Estimated by a model fitted to DFT

With estimated HSE, we obtain for a defect pair of iron substituting for hafnium and a missing oxygen atom in baddeleyite-type HfO$_{2}$ an E$_{bind}$ (energy cost of separating the pair) for Fe$_{Hf}$[0] + V$_{O}$[2+] ⇌ (Fe$_{Hf}$–V$_{O}$)[2+] of 0.55 eV.